Values estimated by a neural network for possibly hypothetical materials (not simulated directly).

Zr₂BaO₅ [C2/m], oxygen self-interstitial (Oᵢ) by ML-r2SCAN with HSE06 band edges (remark: further charges may be stable) -> (0/1+) level relative to the valence band maximum 0.89 eV
AcSeI(112) surface [P4/nmm] by ML-r2SCAN+rVV10 -> ionization energy 5.56 eV
GaCu₂Sr(012) surface [Pmmn] by ML-r²SCAN -> WF 3.31 eV
HfK₂Br₆ [Fm-3m] by ML-HSE06 -> ε∞ 3.23
Ge (111)/LuB₂ interface by ML-r2SCAN with HSE06 band edges (remark: this method failed a lab check) -> n-type Schottky barrier 0.45 eV
CrYCl₆ [C2] by ML-r2SCAN+U+rVV10 -> electron effective mass 5.8 m_0
P63/mmc Ru(10-11) on R-3m B6P(10-11) by ML-r2SCAN+rVV10 (remark: this method failed a lab check) -> work of separation (WoS) 4.54 J/m²
junction between LaLu₀.₇₅In₀.₂₅O₃ and LaScO₃, (001) orientation, at the in-plane lattice constant of GdScO₃ by an ML model of a dielectric-dependent hybrid + spin-orbit coupling (remark: this method failed a lab check) -> VBO (LaIn₀.₂₅Lu₀.₇₅O₃ relative to LaScO₃) 0.45 eV
Hf₂Al₂Sc₅CsAs₁₀ [P-3m1] by ML-r2SCAN+rVV10 -> K0 61 GPa
ZrIr₃ (110) deposited on In₄Sn₃O₁₂ (01-1) by ML-r2SCAN+rVV10 (remark: this method failed a lab check) -> work of separation (WoS) 2.62 J/m²
CdMg₅O₆ [C2/m], temperature: 300 by ML-r²SCAN -> direction-averaged phonon thermal conductivity of the isotopically pure crystal at 300 K from the Boltzmann transport equation with r2SCAN 10.6 W/m-K
Ag₄SeS₄ [C2/m] by ML-HSEsol -> estimated band gap 0.04 eV